Crystal	Theory	Remark	n-type barrier height [eV]
orthorhombic LaRh(010) on a monoclinic LaNbO$_{4}$(010) substrate	ML-r²SCAN+rVV10 with HSE06 band edges	this method failed a lab check	0.59
P-6m2 WC(10-10) on P-3m1 La2O2Se(0001)	ML-r²SCAN+rVV10 with HSE06 band edges	this method failed a lab check	1.81
orthorhombic Ir$_{3}$Si$_{4}$(100) on an orthorhombic PbCl$_{2}$(101) substrate	ML-r²SCAN+rVV10 with HSE06 band edges	this method failed a lab check	1.22
hexagonal WN(10$\bar{1}$0) on a MgBi$_{7}$(010) [Imma] substrate	ML-r²SCAN+rVV10 with HSE06 band edges	this method failed a lab check	0.45
B2 TmTl(100) on a tetragonal BaHI(001) substrate	ML-r²SCAN+rVV10 with HSE06 band edges	this method failed a lab check; 4f levels left out	0.41
hexagonal YB$_{2}$(10$\bar{1}$1) on an α-Li$_{3}$N(10$\bar{1}$0) substrate	ML-r²SCAN+rVV10 with HSE06 band edges	this method failed a lab check	-0.02
β-Co(111) on a cubic GaP(100) substrate, fit 3	ML-r²SCAN+rVV10 with HSE06 band edges	this method failed a lab check	1.59
P63/mmc Zr(0001) on R-3c NaNO3(0001)	ML-r²SCAN+rVV10 with HSE06 band edges	this method failed a lab check	0.99
tetragonal Hf$_{3}$Si$_{2}$(100) on a cubic SiC$_{2}$N$_{4}$(110) substrate	ML-r²SCAN+rVV10 with HSE06 band edges	this method failed a lab check	2.59
cubic PtAl(100) on a cubic Ge(110) substrate, fit 2	ML-r²SCAN+rVV10 with HSE06 band edges	this method failed a lab check	0.75
hexagonal Ti(10$\bar{1}$1) on a monoclinic Cu$_{2}$GeSe$_{3}$(010) substrate	ML-r²SCAN+rVV10 with HSE06 band edges	this method failed a lab check	-0.08
I4/mcm V5Si3(101) on Fm-3m Rb2PbCl6(111)	ML-r²SCAN+rVV10 with HSE06 band edges	this method failed a lab check	-0.47